Surrogate-model predictions for real and hypothetical materials (not calculations).

Calculations on Al2O5Si in C2/c, #15 (300 K) with ML-DFT-r2SCAN yield a median τ_ph (heat carriers) of 10.9 ps.